Crystal  Space group  System  Functional  Remark  Result
tetragonal ThOS(001)/cubic Y2Ti2O7(110) interface  -  -  ML-r²SCAN+rVV10 with HSE06 band edges  -  valence band step from Y2Ti2O7 to ThOS 1.35 eV
cesium aluminum oxide CsAlO2  I-42d  (112) face  ML-r2SCAN  -  ionisation energy 3.67 eV
amorphous SiO2–Mo3Lu interface  -  -  ML-r2SCAN  a learned potential made the glass; this method failed a lab check  EWF 3.54 eV
amorphous Al2O3–Ti3Sr interface  -  -  ML-r2SCAN  a learned potential made the glass  W_sep (unrelaxed) 2.57 J m-2